Estimates from a network trained on simulations for materials that may not exist (not simulated directly).

Calculations on a Vac_Cu center in rhombohedral Zn3Cu6Sb4S12 (R3, no. 146) with ML-r2SCAN with HSE06 band edges (remark: further charges may be stable) yield a transition level above valence band (0/-1) of 0.0 eV. With ML-hybrid DFT (HSE06), we obtain for a Mg_La center in orthorhombic MnMg2La2N5 (Pmn2_1, no. 31) (remark: further charges may be stable) a transition level above valence band (0/-1) of 0.2 eV. With ML-DFT (r2SCAN), we obtain for a Sc_Hf center in orthorhombic HfO2 (Pca2_1, no. 29) (remark: further charges may be stable) a transition level above valence band (0/-1) of 0.8 eV. With ML-r2SCAN with HSE06 band edges, we obtain for a Si_As center in monoclinic ZnGeAsP (Cc, no. 9) (remark: further charges may be stable) a transition level above valence band (0/-1) of 0.1 eV. Calculations on a Vac_S center in monoclinic ZnNaKS2 (C2/c, no. 15) with ML-hybrid DFT (HSE06) (remark: further charges may be stable) yield a transition level above valence band (0/-1) of 3.4 eV. With ML-hybrid DFT (HSE06), we obtain for a Be_O center in triclinic Zn6Ti3Mg4Ge2O20 (P-1, no. 2) (remark: further charges may be stable) a transition level above valence band (0/-1) of 3.7 eV. With ML-r2SCAN with HSE06 band edges, we obtain for a Li_Mg center in cubic Mg2NF (Fd-3m, no. 227) (remark: further charges may be stable) a transition level above valence band (0/-1) of 1.3 eV. With ML-DD-RSH-CAM, we obtain for a N_Na center in rhombohedral SnNaN (R3m, no. 160) (remark: further charges may be stable) a transition level above valence band (0/-1) of 1.6 eV. With ML-r2SCAN with HSE06 band edges, we obtain for a H_i center in orthorhombic CuB2O4 (Pbam, no. 55) (remark: further charges may be stable) a transition level above valence band (0/-1) of 3.5 eV. Calculations on interstitial H in ZnSnO3 (R-3) with ML-hybrid DFT (HSE06) (remark: further charges may be stable) yield a transition level above valence band (0/-1) of 3.7 eV. Calculations on a Vac_Hg center in tetragonal HgAg2GeSe4 (I-4, no. 82) with ML-hybrid DFT (HSE06) (remark: further charges may be stable) yield a transition level above valence band (0/-1) of 0.1 eV. With ML-DD-RSH-CAM, we obtain for a Ta_W center in monoclinic W3Sn2Mg8Cl12O13 (C2, no. 5) (remark: further charges may be stable) a transition level above valence band (0/-1) of 1.6 eV. With ML-hybrid DFT (HSE06), we obtain for a P_Si center in monoclinic Cu2SiSe3 (Cc, no. 9) (remark: further charges may be stable) a transition level above valence band (0/-1) of 0.7 eV. With ML-hybrid DFT (HSE06), we obtain for a P_i center in orthorhombic In2ZnCsP3 (Ama2, no. 40) (remark: further charges may be stable) a transition level above valence band (0/-1) of 0.8 eV. With ML-r2SCAN with HSE06 band edges, we obtain for a Cr_Sc center in cubic TaScBa2O6 (Fm-3m, no. 225) (remark: further charges may be stable) a transition level above valence band (0/-1) of 4.1 eV. Calculations on a C_As center in monoclinic Al2GaAs3 (Cc, no. 9) with ML-hybrid DFT (HSE06) (remark: further charges may be stable) yield a transition level above valence band (0/-1) of 0.0 eV. With ML-hybrid DFT (HSE06), we obtain for a Se_S center in olivine-type Al2MgS4 (remark: further charges may be stable) a transition level above valence band (0/-1) of 4.2 eV. Calculations on an Al_Sn center in orthorhombic SnHfS3 (Pnma, no. 62) with ML-hybrid DFT (HSE06) (remark: further charges may be stable) yield a transition level above valence band (0/-1) of 1.3 eV. With ML-DD-RSH-CAM, we obtain for a Vac_Mn center in triclinic In6MnY2Sr3N11 (P-1, no. 2) (remark: further charges may be stable) a transition level above valence band (0/-1) of 1.5 eV. Calculations on a W_Sn center in cubic W2SnO8 (P2_13, no. 198) with ML-r2SCAN with HSE06 band edges (remark: further charges may be stable) yield a transition level above valence band (0/-1) of 4.4 eV. Calculations on an I_Se center in sulvanite-type VCu3Se4 with ML-r2SCAN with HSE06 band edges (remark: further charges may be stable) yield a transition level above valence band (0/-1) of 1.3 eV. Calculations on a C_As center in tetragonal ZnYAsO (P4/nmm, no. 129) with ML-hybrid DFT (HSE06) (remark: further charges may be stable) yield a transition level above valence band (0/-1) of 0.1 eV. Calculations on a Sn_Mg center in orthorhombic ZnMg2SeS2 (Cmc2_1, no. 36) with ML-r2SCAN with HSE06 band edges (remark: further charges may be stable) yield a transition level above valence band (0/-1) of 3.4 eV. With ML-r2SCAN+rVV10 with HSE06 band edges, we obtain for a Li_Be center in tetragonal BeCd3Te4 (I-42m, no. 121) (remark: further charges may be stable) a transition level above valence band (0/-1) of 0.1 eV.